A fitted model's guesses for known or invented materials (not calculations):

With ML-HSE, we obtain for GaBaPS (No. 14) an electronic dielectric constant of 6.58.
Calculations on 1L PtS2 supported on NiAl(110) with ML-r2SCAN+rVV10 with HSE06 band edges (remark: this method failed a lab check) yield an Ec − EF at the interface of 1.22 eV.